Product: P0.6Li0.4
ML-estimated elastic constant C44: 10.2 GPa